These calculated values have been blurred a little, so none is exact

According to approximate HSE06, Ge on Si's site next to Pt on Si's site in diamond cubic Si [Fd-3m] has a (1+/0) defect level above the top of the valence band of 0.69 eV. According to approximate HSE06, the complex formed by an aluminum-for-zirconium substitution and a gallium-for-zirconium substitution in m-ZrO<sub>2</sub> (remark: the host may rearrange around Al_Zr–Ga_Zr(+1)) has a (1+/0) defect level above the top of the valence band of 0.73 eV. At the approximate HSE06 level, In on Ga's site next to N on O's site in beta-Ga2O3 [C2/m] (remark: In_Ga–N_O(+5) can rearrange into a lower defect; the host may rearrange around In_Ga–N_O(+5); In_Ga–N_O(+5) may not be converged; In_Ga–N_O(+4) can rearrange into a lower defect; In_Ga–N_O(+4) has rearranged away from the named sites; In_Ga–N_O(+4) may not be converged; the host may rearrange around In_Ga–N_O(+4)) shows a (5+/4+) defect level above the top of the valence band of 0.26 eV. According to approximate HSE06, La on Al's site next to Zr on Al's site in alpha-Al2O3 [R-3c] has a (0/1−) defect level above the top of the valence band of 7.55 eV. At the approximate HSE06 level, the complex formed by a magnesium-for-hafnium substitution and a scandium-for-hafnium substitution in HfO<sub>2</sub> [Pca2<sub>1</sub>, orthorhombic] shows a (0/1−) defect level above the top of the valence band of 0.8 eV. According to approximate HSE06, O on C's site next to P on Si's site in 3C-SiC [F-43m] has a (2+/1+) defect level above the top of the valence band of 1.27 eV. At the approximate HSE06 level, the complex formed by a magnesium-for-aluminum substitution and a magnesium-for-aluminum substitution in rhombohedral LaAlO<sub>3</sub> [R-3c, rhombohedral] (remark: the host may rearrange around Mg_Al–Mg_Al(0)) shows a (0/2−) defect level above the top of the valence band of 0.69 eV. At the approximate HSE06 level, the complex formed by a carbon-for-nitrogen substitution and a lithium-for-gallium substitution in wurtzite GaN [P6<sub>3</sub>mc, hexagonal] (remark: C_N–Li_Ga(+5) can rearrange into a lower defect; C_N–Li_Ga(+5) may not be converged; C_N–Li_Ga(+3) can rearrange into a lower defect; C_N–Li_Ga can rearrange into a lower defect) shows a (5+/3+) defect level above the top of the valence band of 0.52 eV. At the approximate HSE06 level, N on S's site next to a vacancy of S in 2H-WS2 [P63/mmc] shows a (1+/0) defect level above the top of the valence band of -0.23 eV. According to approximate HSE06, B on C's site next to a vacancy of C in C [Fd-3m] has a (0/1−) defect level above the top of the valence band of 1.94 eV. At the approximate HSE06 level, the complex formed by a beryllium-for-gallium substitution and interstitial hydrogen in zinc blende GaAs [F-43m, cubic] (remark: at or just beyond a band edge in HSE06) shows a (0/2−) defect level above the top of the valence band of 1.74 eV. According to approximate HSE06, the complex formed by a silicon-for-yttrium substitution and a silicon-for-yttrium substitution in bixbyite Y<sub>2</sub>O<sub>3</sub> (remark: the host may rearrange around Si_Y–Si_Y(+4)) has a (4+/3+) defect level above the top of the valence band of 0.27 eV. At the approximate HSE06 level, the complex formed by a boron-on-nitrogen antisite and a beryllium-for-boron substitution in hexagonal BN (remark: B_N–Be_B(+1) may not be converged) shows a (1+/0) defect level above the top of the valence band of 1.85 eV. At the approximate HSE06 level, a vacant oxygen site in hexagonal La<sub>2</sub>O<sub>3</sub> [P-3m1, trigonal] shows a (0/2−) defect level above the top of the valence band of 5.01 eV. At the approximate HSE06 level, the complex formed by a calcium-for-aluminum substitution and a lithium-for-aluminum substitution in wurtzite AlN shows a (2−/3−) defect level above the top of the valence band of 2.15 eV. According to approximate HSE06, C on Si's site next to interstitial O in beta-Si3N4 [P63/m] (remark: C_Si–O_i(+2) can rearrange into a lower defect; C_Si–O_i(0) can rearrange into a lower defect; C_Si–O_i can rearrange into a lower defect; the host may rearrange around C_Si–O_i(+2)) has a (2+/0) defect level above the top of the valence band of 0.38 eV. According to approximate HSE06, Re on Mo's site next to a vacancy of Mo in 2H-MoS2 [P63/mmc] (remark: Re_Mo–v_Mo(-3) may not be converged; at or just beyond a band edge in HSE06) has a (2−/3−) defect level above the top of the valence band of 0.96 eV. According to approximate HSE06, Al on Zr's site next to interstitial H in HfZrO4 [Pc] (an ordered alloy) has a (1+/0) defect level above the top of the valence band of -0.07 eV. According to approximate HSE06, the complex formed by a gallium-for-tin substitution and interstitial hydrogen in cassiterite (SnO<sub>2</sub>) has a (1+/0) defect level above the top of the valence band of 0.22 eV. At the approximate HSE06 level, the complex formed by a nitrogen-for-oxygen substitution and a zirconium-for-scandium substitution in bixbyite Sc<sub>2</sub>O<sub>3</sub> shows a (3+/2+) defect level above the top of the valence band of 0.77 eV. At the approximate HSE06 level, the complex formed by an yttrium-for-calcium substitution and a fluorine interstitial in cubic CaF<sub>2</sub> (remark: the host may rearrange around Y_Ca–F_i(-1); the host may rearrange around Y_Ca–F_i(-2)) shows a (1−/2−) defect level above the top of the valence band of 9.81 eV.